Surrogate-model predictions

Formula; System; Theory; Hopping barrier for long-range diffusion [eV]
Al2O3; -1 state of As substituting Al and migrating via a Al vacancy, θ-phase; surrogate HSE06; 3.32